| compound | space group | theory | Abbe's number |
|---|---|---|---|
| monoclinic BaK₂Zn(PO₄)₂ | C2/m, monoclinic | ML-r2SCAN+U shifted to the HSE06 gap | 71 |
| tetragonal RbBaUO₄ | I4mm, tetragonal | ML-r2SCAN shifted to the HSE06 gap | 37 |
| monoclinic HgHF₃ | P2₁/c, monoclinic | ML-r2SCAN shifted to the HSE06 gap | 39 |
| double perovskite La₂ZnPtO₆ | - | ML-r2SCAN shifted to the HSE06 gap | 21 |
| C10H20ZnO12 | P-1 | ML-r2SCAN+rVV10 shifted to the HSE06 gap | 29 |
| trigonal SrInGaF₆ | P312, trigonal | ML-r2SCAN shifted to the HSE06 gap | 27 |
| trigonal ZnPtTeO₆ | P3̄1c, trigonal | ML-r2SCAN shifted to the HSE06 gap | 23 |
| orthorhombic Sn₃I₄Br₂ | Fdd2, orthorhombic | ML-r2SCAN shifted to the HSE06 gap | 7 |
| tetragonal TlRb₂CuO₂ | I4/mmm, tetragonal | ML-r2SCAN+rVV10 shifted to the HSE06 gap | 8 |
| triclinic Ag₂CaBe₂F₈ | P1, triclinic | ML-r2SCAN shifted to the HSE06 gap | 74 |
| monoclinic K₂Y(CO₃)(PO₄) | P2₁/m, monoclinic | ML-r2SCAN+U shifted to the HSE06 gap | 66 |
| tetragonal Tl₃MnCl₅ | I4/mcm, tetragonal | ML-r2SCAN+U+rVV10 shifted to the HSE06 gap | 21 |